Task: estimate the ML-r2SCAN+rVV10 result for amorphous Sn29Ga13Se37Te21 (remark: a learned potential made the glass).
Answer: density 5.38 g/cm3

Q: What does ML-r2SCAN+rVV10 give for glassy Ta–Si–Hf–O (19.3 at.% Ta, 7.2 at.% Si, 3.6 at.% Hf and 69.9 at.% O) (remark: a learned potential made the glass)?
A: The density is 6.41 g/cm3.

Q: What does ML-r2SCAN+rVV10 give for glassy Si–Ca–O–N (25.9 at.% Si, 13.9 at.% Ca, 49.4 at.% O and 10.8 at.% N) (remark: a learned potential made the glass)?
A: The density is 2.76 g/cm3.

Q: What does ML-r2SCAN+rVV10 give for amorphous Zn55Ga40W5 oxide (remark: a learned potential made the glass)?
A: The density is 5.53 g/cm3.

Task: estimate the ML-r2SCAN+rVV10 result for amorphous Fe74Ti26 oxide (remark: a learned potential made the glass).
Answer: density 4.79 g/cm3

Q: What does ML-r2SCAN+rVV10 give for amorphous Ga96Zr4 oxide (remark: a learned potential made the glass)?
A: The density is 5.25 g/cm3.

Q: What does ML-r²SCAN give for glassy CoTaBP (atomic ratio Co:Ta:B:P = 28:26:28:18) (remark: a learned potential made the glass)?
A: The density is 10.42 g/cm3.

Task: estimate the ML-r²SCAN result for amorphous Fe26Ti19Ni30Zr25 (remark: a learned potential made the glass).
Answer: density 7.10 g/cm3